| Compound | Symmetry | Functional | Formation energy from the elements [eV atom⁻¹] |
|---|---|---|---|
| Te9As3Os16Se20 | P2_1 | ML-r2SCAN+rVV10 | -0.21 |